About these data: all values are estimated by a machine-learned model of the named method and are neither calculated nor measured. Some random noise has been added.

The ML-HSE06 pairwise binding energy for an interstitial H atom directly beside interstitial Hf in SiGe (F-43m) (remark: all defects neutral) is 1.54 eV.
Result for Bi(0001)/C49-type TiSi2(010) with 1.1e15 atoms/cm² of F between film and substrate (remark: not checked against measurements), ML-r2SCAN level, relaxed work of separation (impurity left on the energetically preferred surface): 0.06 J/m2.
The ML-HSE06 result for the defect-pair binding energy of the nearest-neighbour pair of W on the Ge sublattice and W on the Si sublattice in SiGe, ordered as zinc blende (the real alloy is random) (remark: all defects neutral) is 1.77 eV.
The ML-HSE06 data give the pairwise binding energy for SiGe containing Ta at a site normally held by Si and a single Cu interstitial as nearest neighbours (remark: all defects neutral) as 0.57 eV.
Evaluating the dopant segregation energy (best interface site relative to the semiconductor interior, negative if the interface is preferred) for an extra Cl atom between lattice sites sitting between the Y film and the Si(110) surface (remark: an idealized interface) with ML-r2SCAN gives -3.6 eV.
Our ML-r2SCAN estimate of the segregation energy for substitutional In at the amorphous Al0.6Ti0.4O1.7/Si(001) interface (remark: an idealized interface; a learned potential made the glass) is about -0.03 eV.
With ML-HSE06, the binding energy (drop in energy from two distant neutral defects to one neutral pair) for the nearest-neighbour configuration of substitutional C on the B site and one Fe atom in an interstitial position in bulk hexagonal BN is 1.8 eV.
What does ML-r2SCAN give for the segregation energy (negative when the best interface site is more stable than a site inside the semiconductor) of a single Ni interstitial in the interfacial region of NbNi3/Si(001) (remark: an idealized interface)? -1.31 eV.
The short answer is that the ML-r2SCAN+rVV10 impurity-modified work of separation for an interface holding 12.6 S atoms per square nanometre between Ru(0001) and litharge-type PbO(001) (remark: this method failed a lab check: a work of adhesion's change between two substrates) is 0.4 J/m².
Based on ML-r2SCAN, the bulk-to-interface segregation energy for S substituting for Ge at the Ge(110) face beneath a layer of NbGe2 (CrSi2 type) (remark: an idealized interface) is estimated at -2.7 eV.
The segregation energy (minimum dopant energy over interface sites minus its energy within the semiconductor) that ML-r2SCAN assigns to an interface between Ni2Ge and Ge(110) containing substitutional Ga on the Ge site (remark: an idealized interface) is -0.3 eV.
In this work, the relaxed work of separation for the Pd(111)/A-type sesquioxide-type La2O3(0001) interface after the addition of a sheet density of 3.7e14 Mg atoms per cm² (remark: this method failed a lab check: a work of adhesion's change between two substrates) at the ML-r2SCAN+rVV10 level is 1.5 J/m².
The ML-HSE06 number for the binding energy (separated minus paired, all defects neutral) of CeO2 containing the Zn_i defect and the Mo_i defect as nearest neighbours is 0.9 eV.
What does ML-HSE06 give for the neutral complex binding energy of the nearest-neighbour pair of O at an interstitial site and Se substituting for Ge in Ge (Fd-3m)? about 0.9 eV.
The entry for the F interstitial at the buried interface of TiAl3-covered Si(111) (remark: an idealized interface) records the ML-r2SCAN segregation energy (best interface site versus semiconductor bulk, negative values favour pile-up) as -1.87 eV.
